## Ba2CaWO6(112) [I4/m] on CdCl2(0001) [R-3m]
ML-r2SCAN+rVV10 with HSE06 band edges results
valence offset (film less substrate): 1.71 eV

## triclinic BaSr2CuF8 (space group P-1)
ML-r2SCAN results
hole mass: 29.6 m_e

## orthorhombic Sb7AsSe8O4 (space group I212121)
ML-HSE06 results
electronic permittivity: 9.0

## tetragonal Zr2Si2AuSe (space group P4mm)
ML-r2SCAN results
shear modulus: 69 GPa

## monoclinic H16Pt3C3S4 (space group P21/c), niobium dopant on a hydrogen site (NbH)
ML-HSE06 results
remark: further charges may be stable
transition level above valence band (0/-1): 2.43 eV

## monoclinic In17LaAl18P36 (space group Pm)
ML-r2SCANh results
formation energy: -0.60 eV/atom

## BP(110) [F-43m]/MgPSe3(0001) [R-3] interface
ML-r2SCAN+rVV10 results
remark: this method failed a lab check
work of separation: 0.23 J/m²

## tetragonal Ta8Ni (space group I4/mmm), neutral nickel vacancy (VNi), Ni-rich chemical potentials
ML-r2SCAN results
formation energy: 2.30 eV

## Zr3AlN(001) [Cmcm]/AlB2(0001) [P6/mmm] interface
ML-r2SCAN+rVV10 results
remark: this method failed a lab check
work of separation: 4.15 J/m²

## Na4Sr3Mg15H2Pt11 (space group C2), (201) surface
ML-r2SCAN results
surface energy: 0.78 J/m2

## orthorhombic Sr4Pd3Cu (space group Pmm2), (010)-oriented surface
ML-r2SCAN results
work function: 2.38 eV

## tetragonal Li2MgPbSe4 (space group I-42m)
ML-r2SCAN and r2SCAN+rVV10 results
electronic permittivity: 5.99

## orthorhombic CuNb (space group Immm), (110)-oriented surface
ML-PBEsol results
surface energy: 2.20 J/m2

## ZrPd3 on AlN(000-1)
ML-r2SCAN with HSE06 band edges results
remark: this method failed a lab check
electron barrier: 2.37 eV

## a-GeSiSbS (atomic ratio Ge:Si:Sb:S = 10:11:17:62)
ML-r2SCAN results
remark: a learned potential made the glass
static dielectric constant: 9.5

## trigonal SrCa2O3 (space group P-3m1)
ML-r2SCAN, quasi-harmonic to first order results
mean linear thermal expansion at 300 K by r2SCAN: 12.2 10⁻⁶/K